Machine-learning estimates, not calculations

We ran estimated HSE on an In atom occupying a Hf lattice site adjacent to an O antisite on the Hf site in monoclinic HfO2 [P21/c] (remark: shallow levels aren't counted) and found that its acceptor ionization energy (0/-1) is 1.57 eV.